Machine-learning estimates, not calculations

a film of Li(110) on V-ended SrVO3(001) (cubic perovskite structure) was studied in surrogate r²SCAN+rVV10 (remark: this method has passed no lab check, and failed one on pairs that react), where its interface separation energy equals 2.2 J/m2.

Within surrogate r²SCAN+rVV10, the cubic CdTe(111)B/rhombohedral KNdTe2(0001) interface is found to have a work of separation per unit area of 0.5 J/m2.